Estimates, from a fitted model

Columns: ML-estimated refractive index n; ML-estimated thermal conductivity [W/(m K)]; ML-estimated band gap energy [eV]; ML-estimated volume per atom V₀ [Å³]
RbZn2PrBr2O3 is 1.78 1.4 4.93 22.9
YbFeO4 is 2.76 4.1 1.72 11.29
Rb3ZnBr5 is 1.64 0.65 5.42 35.7
Ba0.872Mn0.0393Ca0.9437Sr0.147C2O6 is 1.65 1.9 5.18 13.09
H2CrO4 is 1.86 2.7 2.55 11.40
HgTiSe3 is 3.51 0.64 0.68 23.9
BaMg2(SO4)3 is 1.60 2.6 8.23 12.39
NH4ZnCl3 is 1.62 1.1 5.82 15.39
P21 Zn4As3C3N3O13 is 1.69 1.5 4.44 13.99
Cd3C2N4Br2 is 2.00 1.7 3.47 17.65
MgSn2PdO6 is 2.14 7.0 2.11 11.51
Y1.97In0.03TiO5 is 2.00 4.5 4.08 13.70
SrCo(OH)4·H2O is 1.64 1.6 3.57 9.09
Bi1.94Ga0.06OSe2 is 4.16 0.9 0.66 23.8
ZnGeO3 is 1.97 7.2 4.75 10.09
NH4ZnF3 is 1.46 1.9 7.06 8.72
Sr2Hf3Ni3S11 is 3.00 1.3 0.95 20.0
Nb2AgIBr10 is 2.50 0.49 1.59 31.1
Nd2Hf2Mn2O9 is 2.07 2.8 3.39 13.08
CaHfSi2O7 is 1.73 4.0 7.06 12.29
KNaSeO4 is 1.52 1.6 5.02 15.70
Ba4SeN4Cl2 is 2.03 1.2 2.58 25.1
Ba2GeO4 (R-3, rhombohedral) is 1.84 2.2 5.12 17.08
Cs2CoI4 (Pnma, orthorhombic) is 1.83 0.54 2.85 46.4
SrCa4Al3N3O14 is 1.73 2.0 3.66 12.22
Li6Mg2C4SeO16 is 1.57 2.2 5.78 10.11
Rb3TiPb6F19 is 1.71 0.60 4.56 17.10
BeSb is 4.35 15 0.67 19.03
BeAlSiS4(SLi) is 2.20 3.4 4.35 18.36
CaMnGeO4 is 1.80 3.1 3.57 13.06
Mg2Zn8MoS12 is 2.34 3.0 2.64 20.2
Ho2CFeO6 is 1.92 2.5 2.72 11.50